Formula	Space group	Case	Method	Remark	Result
SrScO2F	Pm, No. 6	-	ML-r2SCAN	without LO-TO splitting	highest optical phonon frequency at Γ 659 1/cm
Ir2Pd3	R-3m, No. 166	-	ML-r2SCAN	without LO-TO splitting	highest optical phonon frequency at Γ 225 1/cm
Pt3Zr2Co	C2/m, No. 12	-	ML-r2SCAN	-	plasma frequency 2.69 eV
Zn2SnSiP4	I-4	Co on P's site	ML-HSE06	further charges may be stable	acceptor level (0/−1) above Ev 0.83 eV
AgAlGeS4	Imma, No. 74	-	ML-HSE06	-	predicted band gap Eg 1.00 eV
AuAl2TiS5	Pmmm	-	ML-r2SCAN	-	electrical resistivity at 300 K 86 μΩ-cm
La	P63/mmc, No. 194	single tin impurity atom	ML-r2SCAN	-	dissolution energy from the elemental solute -1.78 eV
LaGa3	Pm-3m, No. 221	Ga_i migration, path: the easiest	ML-r2SCAN on a learned potential's paths	-	migration energy barrier 0.17 eV
FrAs2	C2/m, No. 12	-	ML-r2SCAN+rVV10	-	predicted band gap Eg 0.72 eV
Lu2Ti2O7(110) on Si(100)	-	-	ML-r2SCAN+rVV10 with HSE06 band edges	-	hole barrier from Lu2Ti2O7 into Si -3.34 eV
Na2S3	P-1, No. 2	-	ML-r2SCAN+rVV10	-	hole mass 2.16 m₀
GaSb/AlGaSb (Al fraction 0.75), coherently strained to (001)-oriented In0.375Ga0.625As	-	-	ML-HSE06 + SOC	this method failed a lab check	hole barrier from GaSb into Al0.75Ga0.25Sb 0.34 eV
CsFeCl4 (0 0 1) surface	Pnma, No. 62	from the bulk band edges	ML-r2SCAN+U+rVV10	-	IP 7.74 eV
Sr2PdO3(001) on AlP(110)	-	-	ML-r2SCAN+rVV10 with HSE06 band edges	-	hole barrier from Sr2PdO3 into AlP 0.16 eV
KTa0.75Nb0.25O3/Ca0.5Pb0.5SnO3, coherently strained to (001)-oriented SrTiO3	-	-	an ML model of a dielectric-dependent hybrid + SOC	this method failed a lab check	hole barrier from KTa0.75Nb0.25O3 into Ca0.5Pb0.5SnO3 -1.01 eV
Cs2Pt(NO3)5	P3221, No. 154	-	ML-r2SCAN	-	hole mass 24.0 m₀
Mg dissolved in Co (hcp) at 550 K	-	-	ML-r2SCAN	-	free energy of solute segregation to grain boundaries -0.47 eV
Ba2HgBr6 (1 1 -2) surface	P21/c, No. 14	from the bulk band edges	ML-HSE06	-	IP 7.20 eV
melilite-type Ba2CoSi2O7	-	Ba_i migration, ion charge: 2, path: the easiest	ML-HSE06 on a learned potential's paths	-	migration energy barrier 0.99 eV
Cu(111)/ZrO2(111) (baddeleyite type)	-	-	ML-r2SCAN+rVV10 with HSE06 band edges	-	Schottky barrier height for electrons 1.37 eV
Ho13Ir3 (41-50) surface	R-3c, No. 167	-	ML-r2SCAN	-	γ_surf 1.12 J m⁻²
Zn2Ti4CN	P-3m1, No. 164	-	ML-r2SCAN	-	plasma frequency 3.17 eV
Yb4Ge3O9Y6	Cmcm, No. 63	-	ML-r2SCAN	-	formation enthalpy -2.91 eV per atom
CoTiF6	P-1, No. 2	-	ML-r2SCAN+U	without LO-TO splitting	highest optical phonon frequency at Γ 650 1/cm